All values below are estimates from a machine-learned model of what the named method would give, not calculations or measurements. Some random noise has been added.

At the ML-estimated HSE06 level, the defect binding energy (pair and separate parts all uncharged, positive means bound) for a pair of adjacent defects in zinc-blende CdTe comprising an extra O atom between lattice sites and the Si-on-Te substitution is 2.24 eV.
In this work, the pair binding energy (energy of the isolated neutral defects minus that of the neutral pair) for an extra Zr atom between lattice sites in the first coordination shell of an interstitial Ni atom in SiGe (F-43m) at the ML-estimated HSE06 level is 1.4 eV.
The binding energy (separated minus paired, all defects neutral) obtained with ML-estimated HSE06 for Fe substituting for Si adjacent to As substituting for Ge in SiGe (F-43m) is about 1.7 eV.
ML-estimated r2SCAN | Cu(001) on Sr-ended cubic perovskite-type SrMoO3(001) with a sheet density of 2.5e14 C atoms per cm² between them (remark: not checked against measurements) | interfacial work of separation | about 0.9 J/m²
For the dopant-decorated vacancy SeV in Ge (Fd-3m) after capturing the Ti_i defect (remark: all defects neutral), the interstitial-to-cluster binding energy expected from ML-estimated HSE06 is about 2.8 eV.
According to ML-estimated HSE06, the binding energy (separated minus paired, all defects neutral) for Fe on a host lattice site as a nearest neighbour of a single Mg atom replacing Si in silicon equals about 1.13 eV.
For a system consisting of the Pd(001)/rutile-type SnO2(101) interface with 1.0e15 Cl atoms per square centimetre (remark: not checked against measurements), the ML-estimated r2SCAN work of separation is 0.1 J/m2.
ML-estimated HSE06 puts the defect-defect binding energy for a defect pair in anatase TiO2 with Hf substituting for Ti next to a single Mn interstitial (remark: all defects neutral) at 0.2 eV.
Evaluating the segregation energy (final minus initial energy as the dopant leaves the semiconductor interior for the best interface site) for substitutional P on the Si site where YS meets Si(111) (remark: an idealized interface) with ML-estimated r2SCAN gives -0.8 eV.
Result for a layer of Ca(001) on a substrate of Hf-ended HfB2(0001) (aluminium diboride structure) with 4.3 C atoms per square nanometre sandwiched between them (remark: not checked against measurements), ML-estimated r2SCAN level, relaxed work of separation (impurity left on the energetically preferred surface): 2.6 J/m².
Next is the Os(0001)/C-ended tungsten carbide-type WC(0001) interface with 4.6 atoms of C per square nanometre (remark: this method has passed no lab check, and failed one on pairs that react), where ML-estimated r2SCAN+rVV10 puts the relaxed work of separation at about 3.9 J/m2.
For Al substituting for Si placed at the ScNiSi-on-Si(001) interface (remark: an idealized interface), the segregation energy (best interface site versus semiconductor bulk, negative values favour pile-up) expected from ML-estimated r2SCAN is -1.2 eV.
In the case of an interstitial Nb atom added to the Ge2V complex in silicon, the trapping energy (energy released when the neutral cluster binds one more neutral interstitial) from ML-estimated HSE06 is 3.0 eV.
Note that the ML-estimated HSE06 binding energy (energy released when two neutral defects form a neutral pair) for substitutional Nb on the Ge site and vanadium substituting for Si in adjacent positions in the SiGe, ordered as zinc blende (the real alloy is random) lattice is 1.4 eV.
For reference, the ML-estimated r2SCAN segregation energy per dopant atom for an interstitial Zr atom at the interface of Si(110) with an overlayer of GdSi (remark: an idealized interface) is about -3.8 eV.
We consider Hf at an interstitial site and the Pt interstitial in adjacent positions in the fluorite CeO2 lattice, for which the ML-estimated HSE06 binding energy (energy released when two neutral defects form a neutral pair) is 0.51 eV.
